Hg₁₄As₉P₃Br₈ (I-42m, tetragonal) was studied in ML-r²SCAN+rVV10, where its estimated Eg equals 0.76 eV.

Within ML-r²SCAN, HfSn₂S₆ (P-31m, trigonal) is found to have a me* of 0.60 m₀.

a-Ge-Te-Ga (27 at.% Te and 25 at.% Ga, balance Ge) was studied in ML-r²SCAN+rVV10 (remark: a learned potential made the glass), where its formation energy equals -0.01 eV atom⁻¹.

The dilute limit of Al doping in Sc (P6₃/mmc, hexagonal) was studied in ML-r²SCAN, where its heat of solution ΔH_sol from the pure element equals -1.02 eV.

Within ML-r²SCAN+U+rVV10, the (001) surface of Cu₂ZnO₄ (I4₁/amd, tetragonal) is found to have an E_surf of 1.02 J/m^2.

Within ML-r²SCAN, amorphous SiO₂/HfO₂ with a mixed-oxide dipole layer (75% V, 25% Ce) (remark: a learned potential made the glass; this method failed a lab check; the HfO2 is largely crystalline) is found to have a ΔVt of -0.356 V.

Ni on Bi's site in LaBiCu2O2Se2 (P4mm) was studied in ML-HSE (remark: further charges may be stable), where its trap level Et − Ev (0/-1) equals 0.00 eV.

Sc4SbAs3O16 (P-1) was studied in ML-r²SCAN (remark: without LO-TO splitting), where its highest Γ-point phonon frequency equals 878 cm^-1.

Within ML-r²SCAN+U, MgNiP2O7 (P-1) (at 300 K) is found to have a phonon thermal conductivity of the isotopically pure crystal of 5.4 W/m-K.

The (10-10) surface of RbMnH₃ (P6₃/mmc, hexagonal) was studied in ML-r²SCAN, where its ionization potential equals 2.23 eV.

Li₂Eu₂In₃AtSeI₈ (C2/m, monoclinic) was studied in ML-r²SCAN+rVV10, where its estimated Eg equals 0.51 eV.

Within ML-r²SCAN, the crystalline Mo₃YC₄/amorphous Al₂O₃ interface (remark: a learned potential made the glass; this method failed a lab check) is found to have a metal gate effective work function of 3.73 eV.

Within ML-r²SCAN, NaSiAs₂H₁₈C₆Br₅ (P2₁/c, monoclinic) is found to have an ion-clamped dielectric constant (r²SCAN) of 3.04.

Within ML-r²SCAN+rVV10, RbIn₄Ga₁₄Ni₁₀ (P-43m, cubic) is found to have a G of 37.4 GPa.

C14H14MnN10 (P-1) was studied in ML-r²SCAN+rVV10, where its hole effective mass equals 15.2 m₀.

Within ML-r²SCAN, amorphous aluminum gallium zinc hafnium oxide (Ga/(Al+Ga+Zn+Hf) = 0.36, Zn/(Al+Ga+Zn+Hf) = 0.13, Hf/(Al+Ga+Zn+Hf) = 0.08) (remark: a learned potential made the glass) is found to have a static relative permittivity εr of 10.9.

The (10-1) surface of Sr2GeSe4 (P21/m) (from the bulk band edges) was studied in ML-r²SCAN+rVV10, where its ionization potential equals 4.40 eV.

Within ML-r²SCAN+rVV10, monolayer WSi2N4 on IrO2(110) is found to have a work of adhesion W_adh for rigid separation of 0.55 J/m^2.

Within ML-r²SCAN, Li₅In₇SbIr₃ (P6mm, hexagonal) is found to have a bulk modulus B0 of 79 GPa.

Within ML-r²SCAN, a dilute Cu solute in Ru (P63/mmc) is found to have a heat of solution ΔH_sol from the pure element of 0.90 eV.

NdZnAsO (P4/nmm, tetragonal) was studied in ML-HSE, where its ε(0) equals 21.3.

The (010) surface of La₄In₃O₁₀ (Cmce, orthorhombic) was studied in ML-RPBE, where its ΔE_ads(OOH) at the RPBE level equals 2.90 eV.

LaBeB₅ (P4mm, tetragonal) was studied in ML-r²SCAN, where its bulk modulus B0 equals 157 GPa.

W₃TiC₄ (P-6m2, hexagonal) was studied in ML-r²SCAN, where its estimated Eg equals 0.00 eV.

amorphous lanthanum niobium yttrium oxide (Nb/(La+Nb+Y) = 0.39, Y/(La+Nb+Y) = 0.19) was studied in ML-r²SCAN+rVV10 (remark: a learned potential made the glass), where its gravimetric density equals 5.55 g/cc.

Tl₂HgCdBiTa₃O₁₄ (C2/m, monoclinic) was studied in ML-r²SCAN+rVV10, where its G equals 66 GPa.

the interface of β-Al₀.₇₅In₀.₅Ga₀.₇₅O₃ with β-AlGa₀.₅In₀.₅O₃ grown on β-YInO₃(010) was studied in an ML model of a dielectric-dependent hybrid+SOC (remark: this method failed a lab check), where its VBO (β-Al₀.₇₅In₀.₅Ga₀.₇₅O₃ relative to β-AlIn₀.₅Ga₀.₅O₃) equals 0.08 eV.

an amorphous Be₀.₉Ti₀.₁O₁.₁ gate dielectric on 4H-SiC was studied in ML-r²SCAN with hybrid band edges (remark: a learned potential made the glass; this method failed a lab check), where its conduction band offset (Be₀.₉Ti₀.₁O₁.₁ relative to 4H-SiC) equals 0.94 eV.

Within ML-r²SCAN with HSE06 band edges, Ge (001) with a PtBi₂ overlayer (remark: this method failed a lab check) is found to have an Ec − EF at the interface of 0.66 eV.

Within ML-r²SCAN+U, the (010) surface of BaCo4InO7 (P1) (from the bulk band edges) is found to have an ionization potential of 4.92 eV.

PtS₂ monolayer/VTe₂ was studied in ML-r²SCAN+rVV10, where its work of adhesion W_adh for rigid separation equals 0.29 J/m^2.

the CaWO₄ (001)/Cu (111) interface was studied in ML-r²SCAN+rVV10 with HSE06 band edges, where its Ec − EF at the interface equals 1.21 eV.